Properties predicted by machine learning for materials that may not exist (not calculations):

1. BiSnTe3 (P2_1/m): ML-r2SCAN+rVV10 vm 1.39 km s⁻¹
2. Zr3B2C6N14 (Pbcn), temp. 300 K: ML-r2SCAN median velocity of the phonons responsible for heat conduction 2.64 km s⁻¹